* Fm-3m Cu(100) on P-3m1 CaMg2Sb2(0001): ML-r2SCAN+rVV10 with HSE06 band edges (remark: this method failed a lab check) E_c − E_F at the interface 0.5 eV
* cubic LuMg (100)/hexagonal PbI2 (0001) [4H polytype] interface: ML-r2SCAN+rVV10 with HSE06 band edges (remark: this method failed a lab check) E_c − E_F at the interface 0.6 eV
* Fddd TiGe2(001) on F-43m GaAs(100): ML-r2SCAN+rVV10 with HSE06 band edges (remark: this method failed a lab check) E_c − E_F at the interface 1.0 eV
* orthorhombic Pt2Ge3 (100)/cubic LaN (100) interface: ML-r2SCAN+rVV10 with HSE06 band edges (remark: this method failed a lab check) E_c − E_F at the interface -0.4 eV
* monoclinic Ta2Te3 (20-1)/cubic Ar (111) interface, coincidence cell 4: ML-r2SCAN+rVV10 with HSE06 band edges (remark: this method failed a lab check) E_c − E_F at the interface 4.2 eV
* tetragonal TiAlN2 (001) [rock salt (100)]/hexagonal AlN (11-20) interface: ML-r2SCAN+rVV10 with HSE06 band edges (remark: this method failed a lab check) E_c − E_F at the interface 2.2 eV
* P63/mcm Ti5Si3(10-10) on Pbca PdSe2(001): ML-r2SCAN+rVV10 with HSE06 band edges (remark: this method failed a lab check) E_c − E_F at the interface 0.4 eV
* P21/m Ta2Se3(10-1) on R-3m CuInO2(11-20): ML-r2SCAN+rVV10 with HSE06 band edges (remark: this method failed a lab check) E_c − E_F at the interface 0.7 eV
* face-centered cubic Pb (100)/defect chalcopyrite ZnIn2Te4 (100) interface: ML-r2SCAN+rVV10 with HSE06 band edges (remark: this method failed a lab check) E_c − E_F at the interface 0.7 eV
* cubic YSb (100)/body-centered cubic Ag3PO4 (100) interface: ML-r2SCAN+rVV10 with HSE06 band edges (remark: this method failed a lab check) E_c − E_F at the interface 0.2 eV
* tetragonal Co2B (101)/emplectite BiCuS2 (001) interface: ML-r2SCAN+rVV10 with HSE06 band edges (remark: this method failed a lab check) E_c − E_F at the interface 0.1 eV
* Pm-3m TiRe(100) on Ibam Ba2ZnBi2(010): ML-r2SCAN+rVV10 with HSE06 band edges (remark: this method failed a lab check) E_c − E_F at the interface 0.1 eV